Mn2.15B1.84Ir5C0.16, ML-estimated Debye temperature θ_D: 306 K (RT)
Cs0.8K0.2F3, ML-estimated Debye temperature θ_D: 176 K (RT)
SmSi6Mo6, ML-estimated Debye temperature θ_D: 611 K (RT)
Si8H8Cl2O, ML-estimated Debye temperature θ_D: 397 K (RT)
LuGePd, ML-estimated Debye temperature θ_D: 248 K (RT)
ScZnGa, ML-estimated Debye temperature θ_D: 374 K (RT)
Nb0.2Mo0.8B2, ML-estimated Debye temperature θ_D: 852 K (RT)
tetragonal YCuPt3 (No. 107), ML-estimated Debye temperature θ_D: 262 K (RT)